Surrogate-model predictions for real and hypothetical materials (not simulated directly)

Ta3Co3InSiP in C222 was studied in ML-r²SCAN, where its electronic permittivity by r2SCAN equals 19.4. Mg2Mn2VO5 in Immm was studied in ML-r²SCAN+U and HSE06, where its electronic permittivity equals 4.01. Within ML-r²SCAN+U and HSE06, Ag2Co(H2P2O7)2·2H2O in P-1 is found to have an electronic permittivity of 2.59. Within ML-r²SCAN, Cr2OSe in P21/m is found to have an electronic permittivity by r2SCAN of 8.8. V7O8 in P-1 was studied in ML-PBEsol+U, where its electronic permittivity equals 11.1. MgBeTe2 in I-42d was studied in ML-r²SCANh, where its electronic permittivity equals 5.81. Within ML-r²SCAN, AgSbSe2 in Pnma is found to have an electronic permittivity of 12.5. Mg3TeSe2 in Cmc21 was studied in ML-r²SCAN and r²SCAN+rVV10, where its electronic permittivity equals 4.51. Within ML-r²SCAN, CoCd3In8Se16 in P-4m2 is found to have an electronic permittivity by r2SCAN of 7.99. Within ML-r²SCANh, La7Mg15Ta7Be5N32 in P21/c is found to have an electronic permittivity of 6.02. Within ML-PBEsol+U, alluaudite-type KCu4(AsO4)3 is found to have an electronic permittivity of 4.24. Within ML-r²SCAN, Ba2YV3O11 in P321 is found to have an electronic permittivity of 3.52. lanthanum hydroxide (La(OH)3) in P63/m was studied in ML-HSE06, where its electronic permittivity equals 3.01. SrMg2As2 in P-3m1 was studied in ML-HSE06, where its electronic permittivity equals 7.46. Within ML-r²SCAN and r²SCAN+rVV10, Sr2TiZn2SbN3 in P21/m is found to have an electronic permittivity of 8.5. Sr3Sc3BiP2S14 in P-3m1 was studied in ML-HSE06, where its electronic permittivity equals 5.32. strontium lutetium oxide (SrLu2O4) in Cmcm was studied in ML-HSE06, where its electronic permittivity equals 3.73. Within ML-r²SCAN, ZnCa3O4 in Cmmm is found to have an electronic permittivity of 3.84. Within ML-HSE06, Tl2UI6 in Fm-3m is found to have an electronic permittivity of 4.62. Sr7Sn(GaO3)6 in R-3 was studied in ML-HSE06, where its electronic permittivity equals 3.15. LuGa3O6 in I41/acd was studied in ML-r²SCAN and HSE06, where its electronic permittivity equals 3.64. Within ML-r²SCAN, AgCdBS3 in Cc is found to have an electronic permittivity by r2SCAN of 6.01. Within ML-r²SCAN, AcMgSbCO7 in P-1 is found to have an electronic permittivity of 3.30. Within ML-r²SCAN, TlRhS2 in R-3m is found to have an electronic permittivity by r2SCAN of 14.8.